# Surrogate-model predictions for materials that may not exist

According to ML-r2SCAN, TiNiRuPt(0 1 1) surface (No. 47) has an E_vac − EF of 4.45 eV.
According to ML-r2SCAN, zirconium pentatelluride(1 0 0) surface (No. 2) has an IP of 4.91 eV.
At the ML-DD-RSH-CAM level, Ta vacancy in Li2BiTaO6 (Pc) (remark: further charges may be stable) shows a trap level Et − Ev (0/+1) of 2.33 eV.
According to ML-r2SCAN+rVV10, amorphous Ta83Ge17 oxide (remark: a learned potential made the glass) has a mass per unit volume of 6.93 g/cm3.
At the ML-r2SCAN+rVV10 level, Re(0001) on Al-ended Ta2AlC(0001) (211 MAX structure) (remark: this method failed a lab check) shows an ideal work of separation (W_sep) of 4.56 J/m2.
At the ML-r2SCAN+rVV10 level, KAsSe3 (No. 87) shows an enthalpy of formation of -0.54 eV per atom.
At the ML-r2SCAN level, the neutral lithium vacancy in RbLiTe (No. 129) (Li-rich limit) shows a formation energy of 2.77 eV.
At the ML-r2SCAN+U level, KV(HPO3)2 (No. 36) shows an elastic shear modulus of 29.8 GPa.
According to ML-r2SCAN, Na3NpO4 (No. 13) has a valence-band hole effective mass of 21.6 m_e.
According to ML-r2SCAN+rVV10, NaBaAs (P-62m) (remark: without LO-TO splitting) has a top zone-centre optical mode of 189 cm-1.
At the ML-r2SCAN and r2SCAN+rVV10 level, MgMnSe2 (No. 156) shows a high-frequency dielectric constant ε∞ of 4.91.
According to ML-r2SCAN+rVV10, AgIn5Se8 (No. 111) has an enthalpy of formation of -0.61 eV per atom.
At the ML-r2SCAN level, Ag as a dilute alloying solute in bcc strontium shows an impurity solution energy relative to its pure element of 0.24 eV.
According to ML-r2SCANh, Ba4Sb2O (I4/mmm) (remark: without LO-TO splitting) has a top zone-centre optical mode of 236 cm-1.
According to ML-HSE06+SOC, the Ge/ZnS0.4375Se0.5625 interface, (110) orientation, at the in-plane lattice constant of Ge (remark: this method failed a lab check) has a VBM of the first layer relative to the second layer of 1.72 eV.
According to an ML model of a dielectric-dependent hybrid+SOC, the La0.5Bi0.5AlO3/KTaO3 interface, (001) orientation, at the in-plane lattice constant of PbHf0.25Ti0.75O3 (remark: this method failed a lab check) has a CBM of the second layer relative to the first layer of -0.79 eV.
At the ML-r2SCAN level, tungsten mononitride(1 0 3) surface (No. 129) shows an E_surf of 2.11 J/m2.
According to ML-r2SCAN+D3, non-crystalline Te66Ge28Ga6 (remark: a learned potential made the glass) has a formation energy of 0.01 eV per atom.
According to ML-r2SCAN, non-crystalline K2O–TiO2–HfO2 (37.9 mol% K2O, 49.7 mol% TiO2, 12.4 mol% HfO2) (remark: a learned potential made the glass) has a static relative permittivity of 11.6.
According to ML-r2SCAN+rVV10, the W(110)/WSi2(101) (molybdenum disilicide structure) interface (remark: this method failed a lab check) has an ideal work of separation (W_sep) of 4.64 J/m2.
According to ML-r2SCAN, an amorphous SiO2/HfO2 gate stack with 50% Sc–50% Zr oxide dipole layer (remark: a learned potential made the glass; this method failed a lab check; the HfO2 is largely crystalline) has a gate threshold voltage shift of -0.088 V.
At the ML-r2SCAN+rVV10 level, CaCd2Te3 (Immm) (at 300 K) shows a κ_lat without phonon-isotope scattering of 1.06 W/mK.
At the ML-r2SCAN level, Zr2PdGa(3 1 1) surface (No. 225) shows an E_surf of 1.56 J/m2.
According to ML-r2SCAN, TiNi12(1 0 3) surface (No. 139) has an adsorption energy E_ads of H at the r2SCAN level of -0.77 eV.